Surrogate-model predictions

* aluminium nitride, defect pair of a substitutional Li impurity at the Al site and a substitutional Sr impurity at the Al site: ML-HSE06 hybrid DFT (remark: shallow levels aren't counted) (-/0) thermodynamic transition level above the valence band edge 1.72 eV